Machine-learning estimates, not calculations

Calculations on Pmmn Cu3Al(100) on Pm-3m CoAl(110) with ML-predicted r2SCAN+rVV10 yield a work per unit area to separate the interface into two free surfaces of 3.81 J/m^2.
With ML-predicted r2SCAN+rVV10, we obtain for tetragonal SrWO₄(001)/cubic TlBr(110) a work per unit area to separate the interface into two free surfaces of 0.36 J/m^2.
Calculations on tetragonal ZrH₂(101)/tetragonal CuInS₂(101) with ML-predicted r2SCAN+rVV10 (remark: this method failed a lab check: work of separation) yield a work per unit area to separate the interface into two free surfaces of 1.47 J/m^2.
Calculations on hexagonal Zr(0001)/trigonal SrMg₂Sb₂(0001) with ML-predicted r2SCAN+rVV10 (remark: this method failed a lab check: work of separation) yield a work per unit area to separate the interface into two free surfaces of 1.66 J/m^2.